ML estimates for real and hypothetical materials (not calculations).

Task: estimate the ML-r²SCAN+rVV10 result for FPoTm in Pmmn, #59 (remark: 4f levels left out).
Answer: predicted energy gap 1.0 eV

Q: What does ML-r²SCAN+rVV10, quasi-harmonic to first order give for HgBa4Se5 in I-4?
A: The mean linear thermal expansion coefficient at 300 K from r2SCAN is 14 ppm/°C.

Q: What does ML-r2SCAN meta-GGA give for SrF$_{2}$ (strontium fluoride) in Fm-3m, #225?
A: The direction-averaged coefficient of linear thermal expansion (CLTE) at 300 K is 18 ppm/°C.

Q: What does ML-r²SCAN+rVV10 give for non-crystalline lanthanum magnesium boron oxynitride (Mg/(La+Mg+B) = 0.32, B/(La+Mg+B) = 0.2, N/(N+O) = 0.05) (remark: a learned potential made the glass)?
A: The E$_{form}$ is -3.2 eV per atom.

Task: estimate the ML-r2SCAN meta-GGA result for the Hf-V-Ta compound HfV$_{2}$Ta$_{4}$ in I4/mmm, #139.
Answer: elastic shear modulus 52 GPa

Task: estimate the ML-r2SCAN meta-GGA result for rubidium hafnium selenide (Rb$_{4}$HfSe$_{4}$) in P4$_{2}$/nmc, #137.
Answer: optical dielectric constant calculated with r2SCAN 3.3

Q: What does ML-r²SCAN+rVV10 give for zircon-structured YVO$_{4}$(110) covered by Al(111) (remark: this method failed a lab check)?
A: The work of separation is 0.9 J/m^2.

Task: estimate the ML-r²SCAN+rVV10 with HSE06 band edges result for Bi(01-12)/Bi$_{2}$Se$_{3}$ monolayer (remark: this method failed a lab check).
Answer: Schottky barrier to the conduction band -0.8 eV

Q: What does ML-r²SCAN+rVV10 give for Ir(111)/ZrSe$_{2}$ monolayer?
A: The ideal work of separation (unrelaxed) is 1.4 J/m^2.

Task: estimate the ML-r2SCAN meta-GGA result for a-Fe$_{0.48}$Si$_{0.39}$Zr$_{0.13}$ (remark: a learned potential made the glass).
Answer: material density 6.2 g/cm^3

Q: What does ML-r2SCAN meta-GGA give for CsGeH$_{3}$N$_{2}$O$_{3}$Rb$_{4}$ in P-1, #2?
A: The hole eff. mass is 13 m0.

Task: estimate the ML-r2SCAN meta-GGA result for C17H17BrO3 in P-1.
Answer: static relative permittivity 3.9

Q: What does ML-r²SCAN+rVV10 with HSE06 band edges give for Sr-terminated orthorhombic perovskite-structured SrHfO$_{3}$(010) covered by La(111)?
A: The Schottky barrier to the conduction band is 1.1 eV.

Task: estimate the ML-r2SCAN meta-GGA result for the Mn-Nb-Mo-W compound MnNb$_{2}$Mo$_{3}$W$_{6}$ in P-4m2, #115.
Answer: electron-phonon resistivity at 300 K 13 uOhm cm

Task: estimate the ML-r2SCAN meta-GGA result for the (0001) surface of Ba8Zr3Ta4O24 in P-3m1.
Answer: valence band maximum below the vacuum level 5.0 eV

Task: estimate the ML-r2SCAN meta-GGA result for CdClO$_{15}$Rb$_{4}$V$_{5}$ in P4, #75 (remark: without LO-TO splitting).
Answer: highest Γ-point phonon frequency 1038 cm⁻¹